Read every value below as a machine-learned estimate of what the stated method would give, not as a calculation or measurement. Some random noise has been added.

Next is P substituting for Si at an interface site in the LaIr5/Si(111) stack (remark: an idealized interface), where surrogate r2SCAN puts the bulk-to-interface transfer energy (dopant energy at the best interface site minus that in the semiconductor) at about -0.77 eV.
Turning to Mg substituting for Si where amorphous Ta0.8Zr0.2O2.4 meets SiGe3(001) (remark: an idealized interface; a learned potential made the glass), the surrogate r2SCAN best-site segregation energy amounts to -1.3 eV.
The table lists the surrogate r2SCAN dopant segregation energy (positive if the dopant prefers the semiconductor interior to every interface site) for a single vanadium interstitial at the plane of contact between Sc and Ge(001) (remark: an idealized interface) as -1.5 eV.
For a single W interstitial at the interface that Si(001) forms with ScNiGa2 (remark: an idealized interface), the surrogate r2SCAN dopant segregation energy (positive if the dopant prefers the semiconductor interior to every interface site) is -2.3 eV.
Turning to the VNi3/Ge(110) interface with B on a host lattice site (remark: an idealized interface), the surrogate r2SCAN segregation energy (final minus initial energy as the dopant leaves the semiconductor interior for the best interface site) amounts to -0.53 eV.
Our surrogate r2SCAN estimate of the segregation energy per dopant atom for the Pt2Si/SiGe(001) heterointerface hosting one Ru atom in an interstitial position (remark: an idealized interface) is about -0.97 eV.
The entry for the NiSi2/Si(110) heterointerface hosting one Co atom in an interstitial position (remark: an idealized interface) records the surrogate r2SCAN solute segregation energy (energy with the dopant at its preferred interface site less that with it in the semiconductor) as -1.41 eV.
Our surrogate r2SCAN estimate of the interfacial segregation energy for an interstitial Cl atom at the MoNi4 (relaxed from COD 1523776)/Ge(001) interface (remark: an idealized interface) is -2.4 eV.
For an extra C atom between lattice sites at the junction of Ta3Au and Si(110) (remark: an idealized interface), we find the surrogate r2SCAN segregation energy (energy change on moving the dopant from inside the semiconductor to its most stable interface site) to be -3.4 eV.
Result for an extra Au atom between lattice sites at the ZrNi3/Si(001) interface (remark: an idealized interface), surrogate r2SCAN level, segregation energy (energy change on moving the dopant from inside the semiconductor to its most stable interface site): about -2.38 eV.
The surrogate r2SCAN functional places the interface segregation energy (lowest-energy interface site minus semiconductor bulk site) for a single Zn atom replacing Si at an interface site in the HfNi2Si2/Si(111) stack (remark: an idealized interface) at -1.2 eV.
Estimated segregation energy per atom (most stable interface position minus a position inside the semiconductor) for the ZrGe2/SiGe(110) interface with Zn at a site normally held by Si (remark: an idealized interface) (surrogate r2SCAN): -0.8 eV.
[surrogate r2SCAN] The minimum segregation energy (interface minus semiconductor interior, at the most favourable site) for amorphous Zr0.9Al0.1O1.95 on Si(001) with the Ti interstitial at the interface (remark: an idealized interface; a learned potential made the glass) is -0.2 eV.
Estimated segregation energy (negative when the best interface site is more stable than a site inside the semiconductor) for O at an interstitial site at the junction of Ta5B6 (relaxed from COD 1511648) and Si(110) (remark: an idealized interface) (surrogate r2SCAN): -0.38 eV.
Within surrogate r2SCAN, the interface segregation energy for an interstitial Zr atom in the interfacial region of LaB6/Si(001) (remark: an idealized interface) comes to -2.2 eV.
Note on Ti at an interstitial site at the interface between Yb3Ge5 and Si(111) (remark: an idealized interface): interfacial dopant segregation energy with surrogate r2SCAN is -0.55 eV.
With the surrogate r2SCAN functional, the dopant segregation energy (positive if the dopant prefers the semiconductor interior to every interface site) for an extra N atom between lattice sites at the interface between CaSi (CrB type) and Si(110) (remark: an idealized interface) works out to about -1.9 eV.
